Surrogate-model predictions

- Fd-3m PrMg2(100) on Pm-3m NbO(100): estimated r2SCAN+rVV10 work of interfacial separation 2.7 J/m2
- film of cubic SrMg(100) on cubic Ge(111): estimated r2SCAN+rVV10 (remark: this method failed a lab check: work of separation) work of interfacial separation 2.1 J/m2